# Approximate values from a learned model for materials that may not exist (not first-principles results)

- crystalline Ir₃Hf/HfO₂ stack, with 2 O/nm² at the interface: ML-r2SCAN meta-GGA (remark: a learned potential made the glass; this method failed a lab check) effective metal work function 4.57 eV
- monoclinic Na₂AlTe₃ (Cc, #9): ML-r2SCAN, quasi-harmonic to first order mean linear thermal expansion coefficient at room temperature from r2SCAN 22.6 10⁻⁶/K